Crystal, Space group, Case, Functional, Result
RbAg2ScCl6, P-1, -, ML-r²SCAN+rVV10, energy difference between the first and second conduction bands 0.10 eV
V6SiP, Pm-3, -, ML-r²SCAN, shear wave velocity 4.29 km/s
VHf9In2, P4/mmm, -, ML-r²SCAN, magnon band width 179 meV
Ca₂RhPt₃Sb₄, P4̄m2, -, ML-r²SCAN, interband imaginary permittivity ε″ at 1.5 eV 17.0
K₃La(AsO₄)₂, P2₁, (001) facet, ML-r²SCAN, energy of filled surface states above the top of the valence band 0.61 eV
LiBaLaS₃, Pnma, -, ML-r²SCAN+rVV10, largest gap in the phonon spectrum 33 cm⁻¹
hafnium lead carbide (Hf₂PbC), R3̄m, -, ML-r²SCAN, total magnetic moment per atom 0.000 Bohr magnetons per atom
Zr2ZnAl, I4/mmm, -, ML-r²SCAN, interband imaginary permittivity ε″ at 1.5 eV 18.7